Output of a DFT surrogate for real and hypothetical materials.

| Formula | Space group | System | Theory | Remark | Result |
|---|---|---|---|---|---|
| In0.375Al0.625P0.9375Sb0.0625/In0.375Ga0.625As heterostructure, strained to In0.375Al0.625As (001) | - | - | ML-HSE06 with spin–orbit coupling | this method failed a lab check | hole barrier from the first layer into the second -0.45 eV |
| elemental tin | #141 | Cu at infinite dilution | ML-r2SCAN | - | heat of solution from its element 0.75 eV |
| yttrium | #194 | Cu at infinite dilution | ML-r2SCAN | - | heat of solution from its element 0.48 eV |
| CaSi on c-BN(110) | - | - | ML-r2SCAN | - | interface energy 2.93 J/m² |
| P2 Ru1 Si3 | #1 | germanium substituting for phosphorus | ML-HSE06 | further charges may be stable | transition level above valence band (+1/0) 0.14 eV |
| amorphous Al80La20 oxynitride with 62% N | - | - | ML-r2SCAN+rVV10 | a learned potential made the glass | formation energy -2.11 eV/atom |
| amorphous Ge0.23Te0.35S0.42 | - | - | ML-r2SCAN+rVV10 | a learned potential made the glass | formation energy -0.13 eV/atom |
| InSbTe4 | C2/m | - | ML-r2SCAN | - | plasma frequency 3.72 eV |
| double perovskite lanthanum zinc titanate | - | hafnium substituting for lanthanum, in the growth limit that most favours this defect | ML-r2SCAN with HSE06 band edges | further charges may be stable | formation energy with Fermi level in mid gap 0.92 eV |
| gadolinium oxide fluoride(11-1) surface | #14 | from the bulk band edges | ML-r2SCAN | - | ionization energy 6.43 eV |
| Ag3 Cu2 Mg4 | #12 | - | ML-r2SCAN | - | plasma frequency 7.69 eV |
| LiScSi2O6 pyroxene(112) surface | #15 | from the bulk band edges | ML-r2SCAN | - | ionization energy 8.14 eV |